Properties predicted by machine learning for known or invented materials (not calculations):

With ML-r2SCAN+rVV10, we obtain for Rb2CdBr4 in Pnma a hole mass (along c) of 5 m_e.

Calculations on Y3MnCrS7 in P63 with ML-r²SCAN yield a vibrational free energy (1000 K) of -345 meV/atom.